ML-DFT (r2SCAN) gives a (11-22)-oriented surface of LiCaP [P-6m2] a surface energy σ of 0.9 J/m^2. ML-DFT (r2SCAN) gives a (010)-oriented surface of Sc3ZrN4 [Cmmm] a surface energy σ of 1.5 J/m^2.